Surrogate-model predictions

At the ML-predicted HSE06 level, a complex of B-site Mg and B-site Ti in boron nitride in F-43m, #216 (remark: shallow levels aren't counted) shows a (2-/-) charge transition level above the VBM of 5.72 eV.